Task: estimate the ML-r2SCAN meta-GGA result for the dilute limit of Ni doping in Zr in P6₃/mmc.
Answer: heat of solution ΔH_sol from the pure element 0.6 eV